{"formula": "trigonal Zr2TeSeS2", "sg": "No. 162", "xc": "ML-r2SCAN+rVV10", "compression modulus [GPa]": 30.6}
{"formula": "KLaAg2Sb2S6", "sg": "Pmn21", "case": "(010) surface", "xc": "an ML model of the study of adsorption in HSE06+D4 (starting from r2SCAN+rVV10's structures)", "ΔE_ads(CO) at the HSE06-D4 level [eV]": -0.34}